1. monoclinic Ag1 Cu1 F5(100) surface (space group C2/c): ML-r2SCAN+U estimated E_g,surf 0.52 eV
2. CsRbCl6 (space group P2/m): ML-r2SCAN + spin-orbit coupling spin splitting of the conduction band 0.0 meV